Machine-learning estimates (not first-principles results).

When tetragonal Si3Ge(210) [diamond structure (310)] deposited on cubic MgRh2O4(100) is calculated with ML-r2SCAN+rVV10 with HSE06 band edges, the valence offset (film less substrate) is 1.2 eV.
When cubic Gd2O3(110) deposited on cubic GaSb(110) is calculated with ML-r2SCAN+rVV10 with HSE06 band edges (remark: 4f levels left out), the valence offset (film less substrate) is -2.8 eV.
We ran ML-r2SCAN+rVV10 with HSE06 band edges on tetragonal AgGaS2(101) deposited on tetragonal K2PtCl4(001), lattice match 2 and found that its valence offset (film less substrate) is -0.9 eV.
We ran ML-r2SCAN+rVV10 with HSE06 band edges on cubic Lu2Ti2O7(110) deposited on orthorhombic ZnGeN2(010) and found that its valence offset (film less substrate) is -1.5 eV.
We ran ML-r2SCAN+rVV10 with HSE06 band edges on P42/mnm MgF2(101) on Pnma BaCu2Se2(101) and found that its valence offset (film less substrate) is -5.8 eV.
When cubic BaZrO3(100) deposited on orthorhombic Zn2SnO4(010) [spinel (110)] is calculated with ML-r2SCAN+rVV10 with HSE06 band edges, the valence offset (film less substrate) is -0.3 eV.
We ran ML-r2SCAN+rVV10 with HSE06 band edges on cubic InP(100) deposited on cubic SrSe(100) and found that its valence offset (film less substrate) is 0.9 eV.
We ran ML-r2SCAN+rVV10 with HSE06 band edges on hexagonal MgMoN2(10-10) deposited on cubic MnSe(100) and found that its valence offset (film less substrate) is 1.2 eV.
We ran ML-r2SCAN+rVV10 with HSE06 band edges on cubic TmNiSb(110) deposited on cubic Si(110), lattice match 3 (remark: 4f levels left out) and found that its valence offset (film less substrate) is 0.3 eV.
We ran ML-r2SCAN+rVV10 with HSE06 band edges on P-3m1 MgBr2(0001) on P4/nmm LaOF(001) and found that its valence offset (film less substrate) is -1.3 eV.
We ran ML-r2SCAN+rVV10 with HSE06 band edges on tetragonal PdSe(100) deposited on cubic Si(111) and found that its valence offset (film less substrate) is -0.2 eV.
We ran ML-r2SCAN+rVV10 with HSE06 band edges on tetragonal AlInAs2(100) [zincblende (110)] deposited on cubic SiC2N4(100) and found that its valence offset (film less substrate) is 1.9 eV.
When P4/nmm CaHI(001) on P4/nmm CaHBr(001) is calculated with ML-r2SCAN+rVV10 with HSE06 band edges, the valence offset (film less substrate) is 0.6 eV.
When Pm-3m RbAu(100) on R-3m NaTmS2(10-14) is calculated with ML-r2SCAN+rVV10 with HSE06 band edges (remark: 4f levels left out), the valence offset (film less substrate) is 1.3 eV.
We ran ML-r2SCAN+rVV10 with HSE06 band edges on triclinic Nb2Se9(010) deposited on hexagonal WSe2(0001) and found that its valence offset (film less substrate) is -0.5 eV.
When cubic Mg2GeO4(111) deposited on monoclinic SrGa4O7(100), lattice match 2 is calculated with ML-r2SCAN+rVV10 with HSE06 band edges, the valence offset (film less substrate) is -0.5 eV.
We ran ML-r2SCAN+rVV10 with HSE06 band edges on rhombohedral KLaTe2(10-14) deposited on orthorhombic Sr3Sn2O7(100), lattice match 2 and found that its valence offset (film less substrate) is 2.4 eV.
We ran ML-r2SCAN+rVV10 with HSE06 band edges on cubic KBr(110) deposited on HfO2(110) (Pca21), lattice match 2 and found that its valence offset (film less substrate) is 0.2 eV.
When cubic CaO(100) deposited on monoclinic Ba2TiO4(10-1) is calculated with ML-r2SCAN+rVV10 with HSE06 band edges, the valence offset (film less substrate) is 1.0 eV.
When P-4m2 CdZnTe2(100) [zincblende (110)] on P63/mmc MoTe2(0001) is calculated with ML-r2SCAN+rVV10 with HSE06 band edges, the valence offset (film less substrate) is -0.2 eV.
When orthorhombic Ca2SiO4(110) deposited on cubic Cu3VS4(110) is calculated with ML-r2SCAN+rVV10 with HSE06 band edges, the valence offset (film less substrate) is -1.9 eV.
When hexagonal CdS(10-10) deposited on rhombohedral RbTbSe2(0001) is calculated with ML-r2SCAN+rVV10 with HSE06 band edges (remark: 4f levels left out), the valence offset (film less substrate) is -2.4 eV.
When cubic Si(110) deposited on rhombohedral Ca2PI(0001) is calculated with ML-r2SCAN+rVV10 with HSE06 band edges, the valence offset (film less substrate) is 0.5 eV.
We ran ML-r2SCAN+rVV10 with HSE06 band edges on monoclinic Lu2WO6(001) deposited on monoclinic HfSe3(001) and found that its valence offset (film less substrate) is -1.6 eV.
We ran ML-r2SCAN+rVV10 with HSE06 band edges on cubic BaZrO3(100) deposited on rhombohedral SrZrN2(10-14) and found that its valence offset (film less substrate) is -2.0 eV.
When P-4m2 Si3Ge(210) [diamond structure (310)] on F-43m ZnS(110) is calculated with ML-r2SCAN+rVV10 with HSE06 band edges, the valence offset (film less substrate) is 2.0 eV.
When cubic TlBr(110) deposited on cubic CdS(110) is calculated with ML-r2SCAN+rVV10 with HSE06 band edges, the valence offset (film less substrate) is 0.0 eV.
When Fm-3m K2Te(111) on R-3c CaCO3(0001) is calculated with ML-r2SCAN+rVV10 with HSE06 band edges, the valence offset (film less substrate) is 2.8 eV.
When cubic NaF(100) deposited on cubic Ge(110), lattice match 2 is calculated with ML-r2SCAN+rVV10 with HSE06 band edges, the valence offset (film less substrate) is -4.7 eV.
We ran ML-r2SCAN+rVV10 with HSE06 band edges on Pnma Na2S5(011) on Fd-3m Ge(100) and found that its valence offset (film less substrate) is -1.4 eV.
We ran ML-r2SCAN+rVV10 with HSE06 band edges on monoclinic LaNbO4(010) deposited on hexagonal K3As(0001) and found that its valence offset (film less substrate) is -4.5 eV.
When rhombohedral RbLuS2(10-11) deposited on trigonal SrMg2N2(0001), lattice match 2 is calculated with ML-r2SCAN+rVV10 with HSE06 band edges, the valence offset (film less substrate) is -1.8 eV.